Properties predicted by machine learning for real and hypothetical materials:

At the ML-r2SCAN level, HfB2 on CdZnTe2(001) shows an interfacial energy σ of 1.87 J m-2.

According to ML-r2SCAN, Mg3In2SiRh2 in I4, #79 has a bulk elastic modulus of 89 GPa.

At the ML-r²SCAN with hybrid band edges level, the GaN–a-Sc0.5La0.5O0.91N0.39 interface (remark: a learned potential made the glass; this method failed a lab check) shows a CBO (Sc0.5La0.5O0.91N0.39 − GaN) of 1.02 eV.

At the ML-r²SCAN with HSE06 band edges level, V2Ga5 on Si(001), with segregated Er (remark: this method failed a lab check; 4f levels left out) shows an electron Schottky barrier of 0.33 eV.

At the ML-r²SCAN with HSE06's shift level, glassy Si-B-Mg-O-N (cation ratio Si:B:Mg = 46:43:11, N/(N+O) = 0.2) (remark: a learned potential made the glass; this method failed a lab check) shows a predicted Tauc band gap of 5.77 eV.

At the ML-r2SCAN level, glassy HfZnTaOx (Hf:Zn:Ta = 70:19:11) (remark: a learned potential made the glass) shows a static relative permittivity of 19.0.

At the ML-r²SCAN+rVV10 level, LiHoS2 in R-3m, #166 shows an isotopically pure average lattice thermal conductivity at room temperature (r2SCAN, BTE) of 3.12 W m⁻¹ K⁻¹.

At the ML-r2SCAN level, Bi4Nb2O11 in P-1, #2 shows a m_e* of 2.38 m0.